Estimated by a model fitted to DFT

{"compound": "TaNi3(100) covered by HfTe2(0001)", "method": "ML-r²SCAN+rVV10", "work of separation [J/m²]": 1.42}
{"compound": "Fm-3m Al(110) on C2/c SrGa4O7(110)", "method": "ML-r²SCAN+rVV10", "remark": "this method failed a lab check: work of separation", "work of separation [J/m²]": 1.92}
{"compound": "CuAl2(211) covered by TiAlN2(110) [rock salt (100)]", "method": "ML-r²SCAN+rVV10", "work of separation [J/m²]": 1.52}
{"compound": "Fm-3m Al(110) on P6322 Ni3N(0001)", "method": "ML-r²SCAN+rVV10", "work of separation [J/m²]": 3.77}